## (310)-oriented Sn2K2O3 surface [I213], from the bulk band edges
ML-DFT (r2SCAN) results
valence band maximum below the vacuum level: 3.07 eV

## (010)-oriented RuAsSe surface [P21/c], from the bulk band edges
ML-hybrid DFT (HSE06) results
valence band maximum below the vacuum level: 5.63 eV